# Approximate values from a learned model (not simulated directly)

[ML-r²SCAN+rVV10 with HSE06 band edges] P-3m1 La2O3 (0001) deposited on Aea2 Si2CN4 (100): ΔE_v (film relative to the substrate) = -0.5 eV
[ML-r²SCAN+rVV10] Ta2Si (112) covered by Tl (0001) (remark: this method failed a lab check): work of interfacial separation per unit area = 1.8 J/m2
[ML-r²SCAN+rVV10] RbNaZrS3 [C2/c], (311) surface: surface formation energy = 0.5 J/m2
[ML-HSE06] Li2VF6 [R-3]: estimated bandgap = 3.3 eV
[ML-r²SCAN+rVV10] a-La-Hf-Ta-O-N (cation ratio La:Hf:Ta = 54:32:14, N/(N+O) = 0.06) (remark: a learned potential made the glass): formation energy = -3.6 eV atom⁻¹
[ML-HSE06+SOC] Al0.8125Ga0.1875As/GaSb heterojunction (substrate: GaSb(001)) (remark: this method failed a lab check): ΔE_v (first layer relative to the second layer) = -0.7 eV
[ML-r²SCAN] Tl in Ta at 400 K: ΔG_seg (bulk → GB) = -0.6 eV
[ML-HSE06+SOC] GaSb/In0.3125Al0.6875As heterojunction (substrate: InP(001)) (remark: this method failed a lab check): ΔE_c (second layer relative to the first layer) = -0.1 eV